Surrogate-model predictions

Ni3P(101) with a LaGa2(0001) overlayer by surrogate r2SCAN+rVV10 → ideal work of separation 2.71 J/m²
Pm-3m TmMg(100) on Fm-3m VH2(111) by surrogate r2SCAN+rVV10 → ideal work of separation 2.41 J/m²
RaF2(111) with a Sc5Si3(0001) overlayer by surrogate r2SCAN+rVV10 (remark: this method failed a lab check: work of separation) → ideal work of separation 1.4 J/m²
TaO2(100) with a LuPd(100) overlayer by surrogate r2SCAN+rVV10 → ideal work of separation 2.33 J/m²
PtAs2(100) with a hexagonal NbN(10-10) overlayer by surrogate r2SCAN+rVV10 (remark: this method failed a lab check: work of separation) → ideal work of separation 1.64 J/m²
LaCuOSe(101) with an YP(100) overlayer by surrogate r2SCAN+rVV10 (remark: this method failed a lab check: work of separation) → ideal work of separation 1.22 J/m²
c-BN(110) with a Mo5Ge3(110) overlayer by surrogate r2SCAN+rVV10 (remark: this method failed a lab check: work of separation) → ideal work of separation 1.8 J/m²
Mg2SiO4(100) with a Ti2O(0001) overlayer by surrogate r2SCAN+rVV10 (remark: this method failed a lab check: work of separation) → ideal work of separation 1.48 J/m²
c-BN(111)A with a SrCaSi(100) overlayer by surrogate r2SCAN+rVV10 → ideal work of separation 1.83 J/m²
P21/c Pt5Se4(001) on P63/mmc La(0001) by surrogate r2SCAN+rVV10 → ideal work of separation 2.74 J/m²
Bi2TeO5(100) with a tetragonal YSi2(001) overlayer by surrogate r2SCAN+rVV10 (remark: this method failed a lab check: work of separation) → ideal work of separation 0.75 J/m²
La(001) on CaF2(110) (fluorite structure) by surrogate r2SCAN+rVV10 (remark: this method failed a lab check: a work of adhesion's change between two substrates) → ideal work of separation 0.62 J/m²